* Y6As3Ru2Te (C2/m): ML-DFT (r2SCAN) ε″ (interband, 1 eV) 15
* Sc4Al4Ge3Bi2Te2Se (Pmmm): ML-DFT (r2SCAN) ε″ (interband, 1 eV) 17
* MoMnNi2P4 (Pmm2): ML-r2SCAN+rVV10 ε″ (interband, 1 eV) 31
* Zr2NiPdAu2Sn2 (P-4m2): ML-DFT (r2SCAN) ε″ (interband, 1 eV) 26
* SnRuRhPbAu2 (P63/mmc): ML-DFT (r2SCAN) ε″ (interband, 1 eV) 36
* Si7TcSn16As7N (R-3m): ML-r2SCAN+rVV10 ε″ (interband, 1 eV) 22
* WRu2Pt (P4/mmm): ML-DFT (r2SCAN) ε″ (interband, 1 eV) 55
* NiRu3 (Pmmm): ML-DFT (r2SCAN) ε″ (interband, 1 eV) 92
* Ba3Ga3Sb3Pt2F15 (P4/nmm): ML-r2SCAN+rVV10 ε″ (interband, 1 eV) 0.6
* Sc3Ga4Ir2 (C2/m): ML-DFT (r2SCAN) ε″ (interband, 1 eV) 29
* F4Co2CuGa (R-3m): ML-DFT (r2SCAN) ε″ (interband, 1 eV) 2.7
* NiIr3 (I4/mmm): ML-DFT (r2SCAN) ε″ (interband, 1 eV) 81